{"formula": "glassy In22S8Se33Zr37", "xc": "ML-DFT (r2SCAN)", "remark": "a learned potential made the glass", "static dielectric constant": 23.6}